Estimates, from a fitted model

ML-estimated bandgap [eV]:
Na2SiTeO6 = 4.47
Ag3HSe = 0.99
KGdZnTe3 = 1.98
Pb0.98Bi0.02O2 = 1.69
CoS0.56O0.44 = 1.19
Y2TiSe5 = 0.49
CdS0.92Se0.08 = 2.30
CsP2Ag5S8 = 2.61
scandium trihydride = 2.38
cubic Ru0.78Ir0.22Se2 (space group #205) = 0.74
AlHg2SbCl3.95I0.05 = 2.63
Sr2V2Se2.7S0.3O15 = 2.92
Li0.15Na0.85SbF6 = 4.99
Co2.64Fe0.36Sn2S2 = 0.21
AgCd2InSe4 = 1.14
Cs2AgBi0.82Sb0.18Br6 = 2.14